Approximate values: calculated results with some random noise added.

Next is vacancy-mediated Ru diffusion on the Rh sublattice in fcc Rh (Fm-3m, No. 225), where approximate DFT-r2SCAN puts the Arrhenius activation energy for diffusion at 4.16 eV.
Checked the approximate DFT-r2SCAN Arrhenius activation energy for diffusion for vacancy-mediated Ni diffusion on the Au sublattice in fcc Au (Fm-3m, No. 225) (remark: 2 of the search's elastic bands or relaxations gave no result, which could hide a lower path) and got 1.56 eV.
Q: What is the approximate DFT-r2SCAN Arrhenius activation energy for diffusion for vacancy-mediated Mg diffusion on the Ag sublattice in fcc Ag (Fm-3m, No. 225)? A: about 2.08 eV.
Density functional theory with approximate DFT-r2SCAN puts the Arrhenius activation energy for diffusion for Mn migration by the vacancy mechanism in Cu (Fm-3m, fcc, on Cu's site, paired with a vacancy of Cu) at about 2.13 eV.
Approximate DFT-r2SCAN | vacancy-mediated Mg diffusion on the Ru sublattice in hcp Ru (P6_3/mmc, No. 194) | Arrhenius activation energy for diffusion | about 5.3 eV
The Arrhenius activation energy for diffusion that approximate DFT-r2SCAN assigns to vacancy-mediated Cu diffusion on the Ir sublattice in fcc Ir (Fm-3m, No. 225) is 4.04 eV.
The entry for vacancy-mediated Mn diffusion on the Ta sublattice in bcc Ta (Im-3m, No. 229) records the approximate DFT-r2SCAN Arrhenius activation energy for diffusion as about 3.33 eV.
For a system consisting of vacancy-mediated Ta diffusion on the Rh sublattice in fcc Rh (Fm-3m, No. 225), the approximate DFT-r2SCAN Arrhenius activation energy for diffusion is about 3.45 eV.
In this work, the Arrhenius activation energy for diffusion for vacancy-mediated vanadium diffusion on the Ta sublattice in bcc Ta (Im-3m, No. 229) at the approximate DFT-r2SCAN level is about 3.8 eV.
Estimated Arrhenius activation energy for diffusion for vacancy-mediated Cr diffusion on the Nb sublattice in bcc Nb (Im-3m, No. 229) (approximate DFT-r2SCAN): about 3.43 eV.
Q: What is the approximate DFT-r2SCAN Arrhenius activation energy for diffusion for W migration by the vacancy mechanism in Cu (Fm-3m, fcc, on Cu's site, paired with a vacancy of Cu)? A: 2.46 eV.
If approximate DFT-r2SCAN is used for vacancy-mediated In diffusion on the Rh sublattice in fcc Rh (Fm-3m, No. 225), the resulting Arrhenius activation energy for diffusion is about 3.21 eV.
Approximate DFT-r2SCAN predicts the Arrhenius activation energy for diffusion for vacancy-mediated Cu diffusion on the Rh sublattice in fcc Rh (Fm-3m, No. 225) to be 3.29 eV.
